Neural-network predictions for materials that may not exist (not calculations).

Crystal  Symmetry  Case  Functional  Remark  Result
Nb3Lu in contact with a-ZrO2, interfacial oxygen 4.5 nm⁻²  -  -  ML-r²SCAN  a learned potential made the glass; this method failed a lab check  effective work function 3.61 eV
Tl in Ru at 800 K  -  -  ML-r²SCAN  -  free energy of segregation to grain boundaries -0.95 eV
AcTaO4  Pbca, orthorhombic  -  ML-r²SCAN  -  mean electron mass 1.15 m_e
La2Co3Ge5  Ibam  -  ML-r²SCAN  -  phonon-limited resistivity at 300 K 80 μΩ cm
SrNbWO6  P2_1/m, monoclinic  -  ML-r²SCAN  -  plasma frequency 1.38 eV
Ba2PtB10  Pbam  (201) surface  ML-r²SCAN  -  surface energy 1.47 J/m2
RbCu2Te2  I4/mmm, tetragonal  -  ML-r²SCAN+rVV10  -  bulk modulus 32.5 GPa
LaScAl8As10  P42/mcm  -  ML-GW (G0W0 from r²SCAN)  -  estimated band gap 1.40 eV
CaPrCu4Ge2  P-6m2, hexagonal  -  ML-r²SCAN  -  plasma frequency 4.52 eV
LaCoSb  Cmcm, orthorhombic  -  ML-r²SCAN  -  energy of formation -0.69 eV/atom
SiO2/HfO2 (amorphous, oxide dipole layer with Be/P = 50/50)  -  -  ML-r²SCAN  a learned potential made the glass; this method failed a lab check; the HfO2 is largely crystalline  threshold shift -0.133 V
amorphous (Al2O3)0.365(P2O5)0.222(HfO2)0.413  -  -  ML-r²SCAN with HSE06's shift  a learned potential made the glass; this method failed a lab check  estimated Tauc gap 6.20 eV